These calculated values have been blurred a little, so none is exact.

The approximate r²SCAN value of the E(5+/4+) - E_VBM for the Ti_Ga–N_O pair in beta-gallium oxide (remark: N_O–Ti_Ga(+5) may not be converged; N_O–Ti_Ga(+4) may not be converged; the host may rearrange around N_O–Ti_Ga(+5)) is 0.11 eV.
As for the N_O–Al_Sc pair in cubic scandium oxide (remark: the host may rearrange around Al_Sc–N_O(+3)), the E(4+/3+) - E_VBM with approximate HSE comes out at about 0.86 eV.
Approximate r²SCAN E(+/0) - E_VBM for the Cuᵢ–N_O pair in α-quartz silica: about 2.18 eV.
What does approximate r²SCAN give for the E(0/-) - E_VBM of the Mg_Si–C_Si pair in beta-silicon nitride? about 1.52 eV.
For the E(+/0) - E_VBM for the Zn_Ga–Si_Ga pair in monoclinic gallium oxide, the approximate HSE value is about 0.79 eV.
Going by approximate HSE, the E(-/2-) - E_VBM for the V_Ga–Si_Ga pair in CuAu-I ordered InGaAs₂ (ordered alloy) (remark: Si_Ga–v_Ga(-2) can rearrange into a lower defect; Si_Ga–v_Ga can rearrange into a lower defect) should be -0.08 eV.
